| Formula | Functional | Remark | Result |
|---|---|---|---|
| InAs covered by a-Al₀.₅Sr₀.₅O₀.₇₆N₀.₃₃ | ML-r²SCAN with hybrid band edges | a learned potential made the glass; this method failed a lab check | ΔE_c (Al₀.₅Sr₀.₅O₀.₇₆N₀.₃₃ relative to InAs) 2.53 eV |
| InGaAs₂ covered by a-Sc₀.₇Ti₀.₃O₁.₆₅ | ML-r²SCAN with hybrid band edges | a learned potential made the glass; this method failed a lab check | ΔE_c (Sc₀.₇Ti₀.₃O₁.₆₅ relative to InGaAs₂) 2.23 eV |
| 4H-SiC covered by a-Ga₀.₆Si₀.₄O₁.₂₄N₀.₃₁ | ML-r²SCAN with hybrid band edges | a learned potential made the glass; this method failed a lab check | ΔE_c (Ga₀.₆Si₀.₄O₁.₂₄N₀.₃₁ relative to 4H-SiC) 0.09 eV |
| GaN covered by a-Sc₀.₉Pr₀.₁O₁.₅ | ML-r²SCAN with hybrid band edges | a learned potential made the glass; this method failed a lab check; 4f levels left out | ΔE_c (Sc₀.₉Pr₀.₁O₁.₅ relative to GaN) 1.68 eV |
| amorphous Dy2O3 on monolayer MoTe2 | ML-r²SCAN with hybrid band edges | a learned potential made the glass; this method failed a lab check; 4f levels left out | ΔE_c (Dy₂O₃ relative to MoTe₂) 2.65 eV |
| 4H-SiC covered by a-Al₀.₉Y₀.₁O₁.₅ | ML-r²SCAN with hybrid band edges | a learned potential made the glass; this method failed a lab check | ΔE_c (Al₀.₉Y₀.₁O₁.₅ relative to 4H-SiC) 0.93 eV |
| 4H-SiC covered by a-Al₀.₇Ta₀.₃O₁.₈ | ML-r²SCAN with hybrid band edges | a learned potential made the glass; this method failed a lab check | ΔE_c (Al₀.₇Ta₀.₃O₁.₈ relative to 4H-SiC) 0.77 eV |
| 1L-WS₂ covered by a-Ta₀.₉Dy₀.₁O₂.₄ | ML-r²SCAN with hybrid band edges | a learned potential made the glass; this method failed a lab check; 4f levels left out | ΔE_c (Ta₀.₉Dy₀.₁O₂.₄ relative to WS₂) 0.80 eV |
| 4H-SiC covered by a-Tm₀.₇Sr₀.₃O₁.₃₅ | ML-r²SCAN with hybrid band edges | a learned potential made the glass; this method failed a lab check; 4f levels left out | ΔE_c (Tm₀.₇Sr₀.₃O₁.₃₅ relative to 4H-SiC) -0.19 eV |
| GaN covered by a-Si₀.₇Al₀.₃S₁.₈₅ | ML-r²SCAN with hybrid band edges | a learned potential made the glass; this method failed a lab check | ΔE_c (Si₀.₇Al₀.₃S₁.₈₅ relative to GaN) 2.39 eV |
| amorphous GeO2 on SiGe | ML-r²SCAN with hybrid band edges | a learned potential made the glass; this method failed a lab check | ΔE_c (GeO₂ relative to SiGe) 0.92 eV |
| GaN covered by a-Al₀.₈Ba₀.₂O₁.₄ | ML-r²SCAN with hybrid band edges | a learned potential made the glass; this method failed a lab check | ΔE_c (Al₀.₈Ba₀.₂O₁.₄ relative to GaN) 2.39 eV |
| amorphous Si0.7Al0.3N1.23 on GaSb | ML-r²SCAN with hybrid band edges | a learned potential made the glass; this method failed a lab check | ΔE_c (Si₀.₇Al₀.₃N₁.₂₃ relative to GaSb) 2.09 eV |
| AlGaAs₂ covered by a-TiO₁.₇₁N₀.₁₉ | ML-r²SCAN with hybrid band edges | a learned potential made the glass; this method failed a lab check | ΔE_c (Ti₁O₁.₇₁N₀.₁₉ relative to AlGaAs₂) -0.27 eV |
| Si covered by a-Ge₀.₉Ti₀.₁O₂ | ML-r²SCAN with hybrid band edges | a learned potential made the glass; this method failed a lab check | ΔE_c (Ge₀.₉Ti₀.₁O₂ relative to Si) 0.84 eV |
| amorphous Tb0.9Sn0.1O1.55 on monolayer WS2 | ML-r²SCAN with hybrid band edges | a learned potential made the glass; this method failed a lab check; 4f levels left out | ΔE_c (Tb₀.₉Sn₀.₁O₁.₅₅ relative to WS₂) 2.59 eV |
| 1L-MoTe₂ covered by a-Ge₀.₇Ga₀.₃O₁.₈₅ | ML-r²SCAN with hybrid band edges | a learned potential made the glass; this method failed a lab check | ΔE_c (Ge₀.₇Ga₀.₃O₁.₈₅ relative to MoTe₂) -0.20 eV |
| GaN covered by a-Tm₀.₇Al₀.₃O₀.₉₁N₀.₃₉ | ML-r²SCAN with hybrid band edges | a learned potential made the glass; this method failed a lab check; 4f levels left out | ΔE_c (Tm₀.₇Al₀.₃O₀.₉₁N₀.₃₉ relative to GaN) 1.21 eV |
| 4H-SiC covered by a-Zr₀.₇Nb₀.₃O₁.₅₆N₀.₃₉ | ML-r²SCAN with hybrid band edges | a learned potential made the glass; this method failed a lab check | ΔE_c (Zr₀.₇Nb₀.₃O₁.₅₆N₀.₃₉ relative to 4H-SiC) -0.57 eV |
| Si covered by a-Ba₂Ta₂O₇ | ML-r²SCAN with hybrid band edges | a learned potential made the glass; this method failed a lab check | ΔE_c (Ba₂Ta₂O₇ relative to Si) 1.38 eV |
| amorphous Zn0.6Hf0.4O1.4 on 4H-SiC | ML-r²SCAN with hybrid band edges | a learned potential made the glass; this method failed a lab check | ΔE_c (Zn₀.₆Hf₀.₄O₁.₄ relative to 4H-SiC) -0.51 eV |
| amorphous P0.6Al0.4O2.1 on Si | ML-r²SCAN with hybrid band edges | a learned potential made the glass; this method failed a lab check | ΔE_c (P₀.₆Al₀.₄O₂.₁ relative to Si) 3.29 eV |
| amorphous Sc0.7Ga0.3O1.5 on monolayer MoTe2 | ML-r²SCAN with hybrid band edges | a learned potential made the glass; this method failed a lab check | ΔE_c (Sc₀.₇Ga₀.₃O₁.₅ relative to MoTe₂) 1.76 eV |
| InGaAs₂ covered by a-Ge₀.₈Si₀.₂O₁.₂₂N₀.₅₂ | ML-r²SCAN with hybrid band edges | a learned potential made the glass; this method failed a lab check | ΔE_c (Ge₀.₈Si₀.₂O₁.₂₂N₀.₅₂ relative to InGaAs₂) 1.85 eV |
| amorphous Zn0.6Ti0.4O1.4 on 4H-SiC | ML-r²SCAN with hybrid band edges | a learned potential made the glass; this method failed a lab check | ΔE_c (Zn₀.₆Ti₀.₄O₁.₄ relative to 4H-SiC) -0.21 eV |
| amorphous Zr0.9Sr0.1O1.9 on monolayer MoS2 | ML-r²SCAN with hybrid band edges | a learned potential made the glass; this method failed a lab check | ΔE_c (Zr₀.₉Sr₀.₁O₁.₉ relative to MoS₂) 2.34 eV |
| amorphous Tb0.5Ti0.5O1.5N0.17 on 4H-SiC | ML-r²SCAN with hybrid band edges | a learned potential made the glass; this method failed a lab check; 4f levels left out | ΔE_c (Tb₀.₅Ti₀.₅O₁.₅N₀.₁₇ relative to 4H-SiC) -0.35 eV |
| GaN covered by a-Zr₀.₈Sc₀.₂O₁.₉ | ML-r²SCAN with hybrid band edges | a learned potential made the glass; this method failed a lab check | ΔE_c (Zr₀.₈Sc₀.₂O₁.₉ relative to GaN) 1.39 eV |
| Si covered by a-Ta₀.₉Hf₀.₁O₂.₄₅ | ML-r²SCAN with hybrid band edges | a learned potential made the glass; this method failed a lab check | ΔE_c (Ta₀.₉Hf₀.₁O₂.₄₅ relative to Si) 0.67 eV |
| amorphous Mg1O0.86N0.1 on Ge | ML-r²SCAN with hybrid band edges | a learned potential made the glass; this method failed a lab check | ΔE_c (Mg₁O₀.₈₆N₀.₁ relative to Ge) 1.71 eV |
| amorphous Y2Zr2O7 on monolayer MoTe2 | ML-r²SCAN with hybrid band edges | a learned potential made the glass; this method failed a lab check | ΔE_c (Y₂Zr₂O₇ relative to MoTe₂) 2.30 eV |
| amorphous Ta2O5 on Si3Ge | ML-r²SCAN with hybrid band edges | a learned potential made the glass; this method failed a lab check | ΔE_c (Ta₂O₅ relative to Si₃Ge) 0.79 eV |